ML-r²SCAN predicts that Y4C2Sb (No. 63) has a shear modulus of 57 GPa.

ML-r²SCAN+rVV10 gives TeZnGe2 (No. 11) a shear modulus of 30.8 GPa.

ML-r²SCAN predicts that BaPd2Bi (Pnma) has a shear modulus of 19.0 GPa.

ML-r²SCAN predicts that Ni2Sn (No. 194) has a shear modulus of 41.4 GPa.